# Estimates from a network trained on simulations for materials that may not exist

1. Ta (110)/YPO$_{4}$ (100) (zircon structure) stack: ML-r2SCAN+rVV10 with HSE06 band edges n-SBH 3.20 eV
2. trigonal AlAs2FeO8 in P-31m: ML-r2SCAN+rVV10, averaged at 300 K average effective mass of holes 2.79 m_e
3. ZnPd$_{3}$Si$_{2}$ in No. 194: ML-r2SCAN formation energy from the elements -0.43 eV atom⁻¹
4. MgPtSb$_{3}$ in No. 57: ML-r2SCAN formation energy from the elements -0.33 eV atom⁻¹
5. a-Si$_{0.7}$Al$_{0.3}$O$_{0.74}$N$_{0.74}$/GaN insulator-semiconductor interface: ML-r2SCAN with hybrid band edges (remark: a learned potential made the glass; this method failed a lab check) conduction band offset (Si$_{0.7}$Al$_{0.3}$O$_{0.74}$N$_{0.74}$ minus GaN) 2.81 eV
6. LiNbGa$_{2}$ in No. 123: ML-r2SCAN electrical resistivity at 300 K 9.8 μΩ·cm
7. YZrRh (010) surface in No. 62: ML-r2SCAN γ$_{surf}$ 1.42 J/m2
8. Mg$_{3}$Zn$_{5}$InS$_{6}$ (211) surface in No. 123: ML-r2SCAN γ$_{surf}$ 0.41 J/m2
9. hexagonal BeO (10$\bar{1}$0)/ε-GaSe (0001) heterojunction: ML-r2SCAN+rVV10 with HSE06 band edges E$_{v}$(BeO) - E$_{v}$(GaSe) -3.04 eV
10. La$_{11}$Y$_{5}$O$_{24}$ in No. 4: ML-r2SCAN, quasi-harmonic to first order r2SCAN-calculated average linear thermal expansivity at T = 300 K 7.0 10⁻⁶/K
11. MgFeGaO$_{4}$ in No. 74: ML-r2SCAN+U and HSE06 total (electronic + ionic) dielectric constant 12.0
12. Ni$_{2}$Au$_{3}$Al$_{3}$ in No. 2: ML-r2SCAN Drude plasma frequency 5.04 eV
13. ZnTcIrO$_{6}$ in No. 189: ML-r2SCAN modulus of elasticity in shear 66 GPa
14. Ca$_{4}$Pt$_{7}$As$_{6}$ in No. 229: ML-r2SCAN Drude plasma frequency 3.04 eV
15. hexagonal VB$_{2}$ (10$\bar{1}$2) deposited on trigonal SiO$_{2}$ (10$\bar{1}$0): ML-r2SCAN+rVV10 with HSE06 band edges (remark: this method failed a lab check) n-SBH 3.37 eV
16. Y2Sc3Ge4 in Pnma, (001) surface: ML-r2SCAN E$_{ads}$(N) from r2SCAN -1.86 eV
17. DyAl$_{2}$PBr$_{6}$ in No. 68: ML-r2SCAN+rVV10 (remark: 4f levels left out) predicted electronic band gap 3.00 eV
18. VSe$_{2}$B$_{2}$ in No. 139: ML-r2SCAN, quasi-harmonic to first order r2SCAN-calculated average linear thermal expansivity at T = 300 K 10.1 10⁻⁶/K
19. BiSbTe4 in P1: ML-r2SCAN+rVV10 predicted electronic band gap 0.39 eV
20. ScSi on a ZnO (0001) substrate: ML-r2SCAN with HSE06 band edges (remark: this method failed a lab check) n-SBH -0.59 eV
21. luzonite-type Ga$_{3}$InAs$_{4}$, In vacancy, in the growth that favours it most: ML-r2SCAN+rVV10 with HSE06 band edges (remark: further charges may be stable) defect formation enthalpy with the Fermi energy at midgap 2.73 eV
22. a-As$_{29}$Se$_{27}$Te$_{27}$Ge$_{17}$: ML-r2SCAN+D3 (remark: a learned potential made the glass) predicted electronic gap not counting tail states 1.26 eV
23. Ta4GaC3 in P63/mmc, (0001) surface: an ML model of the study of adsorption in HSE06 (starting from r2SCAN's structures) H adsorption energy (HSE06) -1.20 eV
24. a-MgO–SiO$_{2}$–Y$_{2}$O$_{3}$ (68.5 mol% MgO, 22.8 mol% SiO$_{2}$, 8.7 mol% Y$_{2}$O$_{3}$): ML-HSE06 (remark: a learned potential made the glass) predicted E$_{gap}$ (incl. tail states) 5.01 eV